Machine-learning estimates, not calculations

With ML-DFT-r2SCAN, we obtain for migration of the W interstitial in 4H-silicon carbide (4+ charge state) a migration barrier of 2.33 eV.
Calculations on the C-Cu pair (C<sub>Hf</sub>–Cu<sub>i</sub>) in o-hafnia (Pca2<sub>1</sub>, no. 29) with ML-predicted DFT-HSE06 (remark: shallow levels aren't counted) yield a charge-state transition level (+4/+3) referenced to the VBM of 0.39 eV.